Rough figures, taken from calculations and perturbed at random

BN (F-43m), F_{i} migration, zinc-blende, q = -1; approximate r2SCAN (remark: r2SCAN's barrier changed by -0.42 eV from the smaller supercell to the larger, so it may not be converged in the cell's size); E_m (3D): 1.21 eV
wurtzite GaN (P63mc), In on Ga's site next to interstitial N; approximate HSE06 (remark: In_Ga–N_i(-1) is lower with its parts further apart); pair binding energy (positive means attraction) for In_{Ga}^{0} + N_{i}^{-1} ⇌ (In_{Ga}-N_{i})^{-1}: -0.32 eV
α-Al2O3, aluminum–oxygen divacancy (V_{Al}–V_{O}); approximate HSE06 (remark: the host may rearrange around v_Al–v_O(-3); v_Al can rearrange into a lower defect); pair binding energy (positive means attraction) for V_{Al}^{-3} + V_{O}^{0} ⇌ (V_{Al}-V_{O})^{-3}: 0.19 eV
CaF2 (Fm-3m), Au_{i} migration, fluorite-type, q = -1; approximate r2SCAN (remark: In r2SCAN a form with the displaced host atom further from the guest, or the host further rearranged, lies up to 0.6 eV below the lowest compact form; The lowest form's or the saddle's largest moves, in the smaller cell and then in HSE06, add up to over 0.8 Å, so HSE06's value is less sure); ΔE_m for migration in the (1 1 1) plane: 0.43 eV
Si, substitutional Au dopant complexed with a substitutional Ge dopant (Au_{Si}–Ge_{Si}); approximate HSE06; donor level (+1/0) above E_v: 0.33 eV
AlN, Ti on the Al site complexed with Y on the Al site (Ti_{Al}–Y_{Al}); approximate HSE06; pair binding energy (positive means attraction) for Ti_{Al}^{0} + Y_{Al}^{0} ⇌ (Ti_{Al}-Y_{Al})^{0}: 0.11 eV
α-quartz SiO2 (P3_221), S on the O site complexed with the Si vacancy (S_{O}–V_{Si}); approximate HSE06 (remark: the host may rearrange around v_Si(-2)); pair binding energy (positive means attraction) for S_{O}^{0} + V_{Si}^{-2} ⇌ (S_{O}-V_{Si})^{-2}: 4.28 eV
4H-SiC (P6_3mc), B on the C site complexed with interstitial H (B_{C}–H_{i}); approximate HSE06 (remark: at or just beyond a band edge in HSE06); donor level (+1/0) below E_c: 2.97 eV
TiC (Fm-3m), Ti-vacancy-assisted migration of Ti-site W, rock-salt; approximate r2SCAN (remark: The C atoms round a vacancy of Ti can bond to each other in many ways, of which a search meets only some); E_m (3D): 6.47 eV
bixbyite In2O3 (Ia-3), Zn on In's site next to Zn on In's site; approximate HSE06 (remark: the host may rearrange around Zn_In–Zn_In(+1); the host may rearrange around Zn_In(+1)); pair binding energy (positive means attraction) for Zn_{In}^{0} + Zn_{In}^{+1} ⇌ (Zn_{In}-Zn_{In})^{+1}: 1.96 eV
sinoite (Si2N2O), Al on the Si site (Al_{Si}); approximate HSE06; acceptor level (0/-1) above E_v: 0.7 eV
rutile GeO2 (P4_2/mnm), Ga on the Ge site complexed with N on the O site (Ga_{Ge}–N_{O}); approximate HSE06; pair binding energy (positive means attraction) for Ga_{Ge}^{-1} + N_{O}^{0} ⇌ (Ga_{Ge}-N_{O})^{-1}: -0.17 eV
monoclinic HfO2, Sn on the Hf site complexed with Sn on the Hf site (Sn_{Hf}–Sn_{Hf}); approximate HSE06; pair binding energy (positive means attraction) for Sn_{Hf}^{0} + Sn_{Hf}^{+1} ⇌ (Sn_{Hf}-Sn_{Hf})^{+1}: 0.05 eV
AlAs, C on the As site complexed with the Al vacancy (C_{As}–V_{Al}); approximate HSE06 (remark: C_As–v_Al(0) can rearrange into a lower defect; C_As–v_Al can rearrange into a lower defect); acceptor level (0/-1) above E_v: -0.12 eV
MgO, Mg-vacancy-assisted migration of Mg-site Ca, q = -2; approximate r2SCAN; E_m (3D): 2.67 eV
BAs (F-43m), Mn migration by the interstitial mechanism, zinc-blende, charge +1, unpaired electrons: 4; approximate r2SCAN; E_m (3D): 1.25 eV
InGaZnO4 (P2/m), antisite Zn on the Ga sublattice complexed with interstitial H (Zn_{Ga}–H_{i}), ordered alloy phase; approximate HSE06; donor level (+1/0) above E_v: 0.13 eV
HfZrO4 (Pc), Mg on the Hf site complexed with Sr on the Hf site (Mg_{Hf}–Sr_{Hf}), ordered alloy phase; approximate HSE06 (remark: the host may rearrange around Mg_Hf–Sr_Hf(-2)); transition level (-2/-4) above E_v: 1.6 eV
Cu2O (Pn-3m), Mg on the Cu site complexed with Na on the Cu site (Mg_{Cu}–Na_{Cu}); approximate HSE06 (remark: the host may rearrange around Mg_Cu–Na_Cu(-1); the host may rearrange around Mg_Cu(-1)); pair binding energy (positive means attraction) for E_F at the CBM: 0.37 eV
zinc-blende SiGe (F-43m), Sn on Ge's site next to Sn on Ge's site, an ordered alloy; approximate HSE06 (remark: Sn_Ge–Sn_Ge(0) can rearrange into a lower defect; Sn_Ge(0) can rearrange into a lower defect); pair binding energy (positive means attraction) for E_F at midgap: 0.05 eV
tetragonal SrTiO3, Sc on the Ti site complexed with the Sr vacancy (Sc_{Ti}–V_{Sr}); approximate HSE06 (remark: sensitive to the host's soft mode; the perfect host can distort, which the reference lacks); pair binding energy (positive means attraction) for Sc_{Ti}^{-1} + V_{Sr}^{-2} ⇌ (Sc_{Ti}-V_{Sr})^{-3}: -0.38 eV
monoclinic Ga2O3, native O interstitial complexed with a native O interstitial (O_{i}–O_{i}); approximate HSE06; pair binding energy (positive means attraction) for O_{i}^{0} + O_{i}^{0} ⇌ (O_{i}-O_{i})^{0}: 0.3 eV
rutile SnO2 (P42/mnm), Ga on Sn's site next to In on Sn's site; approximate HSE06; double acceptor level (-1/-2) above E_v: 1.43 eV
ZrO2 (P2_1/c), Co_{i} migration, monoclinic, q = +3, unpaired electrons: 2; approximate HSE06 (remark: If the spin changes on the way, to 4 unpaired electrons, the barrier in r2SCAN could be as low as 2.93 eV); ΔE_m for migration in the (1 0 0) plane: 2.78 eV